Estimated by a model fitted to DFT

Within ML-r2SCAN+rVV10, La(001) on Ga2O3(0001) (corundum structure) (remark: this method failed a lab check: a work of adhesion's change between two substrates) is found to have a work of separation of 2.66 J/m².
titanium diboride (101̄2) covered by ruthenium(101̄0) was studied in ML-r2SCAN+rVV10, where its work of separation equals 4.88 J/m².
Within ML-r2SCAN+rVV10, CaAg(010) covered by ScRh₃(111) is found to have a work of separation of 2.31 J/m².
Within ML-r2SCAN+rVV10, the aluminum(111)–Si-terminated pentatungsten trisilicide (110) interface (remark: this method has passed no lab check, and failed one on pairs that react) is found to have a work of separation of 2.13 J/m².
Within ML-r2SCAN+rVV10, ruthenium aluminide (100) covered by VTc(110) is found to have a work of separation of 5.69 J/m².
LaPb₃(111) covered by YZn(100) was studied in ML-r2SCAN+rVV10, where its work of separation equals 1.96 J/m².
rubidium calcium fluoride (110) covered by strontium sulfide (100) was studied in ML-r2SCAN+rVV10, where its work of separation equals 0.53 J/m².
beryllium selenide (110) covered by Al₆Ge₅(101̄1) was studied in ML-r2SCAN+rVV10, where its work of separation equals 0.84 J/m².
Pm-3m RuAl(110) on I4/mmm CaO2(001) was studied in ML-r2SCAN+rVV10 (remark: this method failed a lab check: work of separation), where its work of separation equals 5.63 J/m².
Within ML-r2SCAN+rVV10, monoclinic hafnium oxide (101̄) covered by CoPt(001) (remark: this method failed a lab check: work of separation) is found to have a work of separation of 1.69 J/m².
Within ML-r2SCAN+rVV10, tungsten diselenide (0001) covered by NbPd₃(112) (remark: this method failed a lab check: work of separation) is found to have a work of separation of 1.11 J/m².
P-3m1 ZrTe2(0001) on F-43m GaAs(100) was studied in ML-r2SCAN+rVV10 (remark: this method failed a lab check: work of separation), where its work of separation equals 0.33 J/m².
Within ML-r2SCAN+rVV10, the barium(110)–cobalt monosilicide (110) interface (remark: this method has passed no lab check, and failed one on pairs that react) is found to have a work of separation of 2.17 J/m².
Within ML-r2SCAN+rVV10, P63/mmc MoS2(0001) on F-43m AlSb(111)B is found to have a work of separation of 0.26 J/m².
P42/mnm Ti2N(111) on P-3m1 La2O2Se(0001) was studied in ML-r2SCAN+rVV10 (remark: this method failed a lab check: work of separation), where its work of separation equals 1.65 J/m².
HoTl(111) covered by VRh₃(100) was studied in ML-r2SCAN+rVV10, where its work of separation equals 3.72 J/m².
Within ML-r2SCAN+rVV10, Ga₄GeO₈(001) covered by V₆Si₅(010) (remark: this method failed a lab check: work of separation) is found to have a work of separation of 2.32 J/m².
Fm-3m PaAs(100) on Fm-3m HoAs(100) was studied in ML-r2SCAN+rVV10, where its work of separation equals 2 J/m².
Within ML-r2SCAN+rVV10, pentatungsten trisilicide (110) covered by iron platinum (101) is found to have a work of separation of 4.07 J/m².
yttrium oxyorthogermanate (101̄) covered by SiC₂N₄(100) was studied in ML-r2SCAN+rVV10, where its work of separation equals 1.09 J/m².
dinickel silicide (001) covered by platinum manganese (110) was studied in ML-r2SCAN+rVV10, where its work of separation equals 3.75 J/m².
Within ML-r2SCAN+rVV10, niobium arsenide (001) covered by Pd₂B(101) is found to have a work of separation of 3.85 J/m².
Within ML-r2SCAN+rVV10, the palladium(001)–dititanium nitride (101) interface (remark: this method has passed no lab check, and failed one on pairs that react) is found to have a work of separation of 4.05 J/m².
Within ML-r2SCAN+rVV10, tungsten monoboride (001) covered by titanium monoboride (001) is found to have a work of separation of 5.37 J/m².